Surrogate-model predictions

ZrSiO4, diffusing Be interstitials in the +2 charge state, zircon-type; ML-predicted r2SCAN; hopping barrier for long-range diffusion: 0.39 eV
4H-SiC, complex of germanium replacing a silicon atom and an extra, interstitial silicon atom; estimated HSE06; neutral-state association energy: -0.11 eV
sapphire (Al2O3), nearest-neighbor pair of interstitial Be and Te replacing an O atom; ML-predicted HSE06 (remark: shallow levels aren't counted); (+5/+4) level measured from the valence band maximum: 0.12 eV
zinc-blende GaSb, nearest-neighbor pair of Hf on the Ga site and As substituting for Ga; ML-HSE06; complex binding energy, As_Ga(0) + Hf_Ga(+1) → As_Ga–Hf_Ga(+1): 0.23 eV
hexagonal La2O3, scandium substituting for lanthanum paired with a potassium interstitial; ML-predicted HSE06; energy lowering upon pairing, Sc_La(0) + K_i(+1) → Sc_La–K_i(+1): 0.42 eV
wurtzite GaN (P63mc), Ag_Ga substitution next to a V_Ga vacancy; estimated HSE06 (remark: shallow levels aren't counted); position of the 0/-1 level above the VBM: 1.52 eV
cubic diamond (C), substitutional S next to substitutional vanadium; ML-predicted DFT-HSE06; binding energy (positive if they attract) (S_C(+2) + vanadium_C(0) → S_C–vanadium_C(+2)): 0.9 eV
ZnTe (F-43m), vacancy-assisted Se on Te sites (with V_Te) [-2], zinc-blende; ML-predicted HSE06; hopping barrier for long-range diffusion: 2.29 eV